Estimates, from a fitted model

Each compound, then its ML-estimated Debye temperature [K]
Ge2LaV2: 334
Lu0.95Tm0.05V6Sn6: 395
SmZnSn: 286
Li15Fe2Cl19: 341
Pnma Nd2Sn4Rh3: 248
KMn2S2: 256
Immm La2FeO3: 358
HoAu13: 164
O1.39Rb0.61: 183
Ce3As6Pd20: 226
ZrSiPd2: 245
EuRh3P2: 296
Fdd2 H0.5Tm0.8V0.2O2: 394
Sr3ZnS4: 303
Ce(ErGe)2: 247
I4/mmm LaCaNiS4: 309